crystal, space group, system, theory, remark, result
amorphous Zn0.63Si0.17Ge0.1W0.1O1.47, -, -, ML-r²SCAN with HSE06's shift, a learned potential made the glass; this method failed a lab check, estimated optical gap E_opt from Tauc extrapolation 3.84 eV
LaAlO3/LaGaO3 interface on SrHfO3(001), -, -, an ML model of a dielectric-dependent hybrid + SOC, this method failed a lab check, barrier height for electrons going from LaAlO3 to LaGaO3 0.10 eV
Ir3Sc deposited on amorphous ZrO2, -, -, ML-r2SCAN, a learned potential made the glass, unrelaxed W_sep 3.50 J m⁻²
Sc3Ag2, C2/m, "neutral Ag vacancy, Ag-rich", ML-r2SCAN, -, ΔEf 1.39 eV
SrP3, C2/m, Ga-on-P substitution, ML-DD-RSH-CAM, further charges may be stable, (0/−1) acceptor level above the valence band 0.46 eV
NiSe, P42/mmc, "(100) surface, from the bulk band edges", ML-r2SCAN, -, E_vac − E_VBM 5.50 eV
RbICl2, R-3m, -, ML-r²SCAN+rVV10, -, electron effective mass m* 0.97 m0
Ba3LaP3, P-31m, -, ML-r²SCAN+rVV10, -, electron effective mass m* 0.46 m0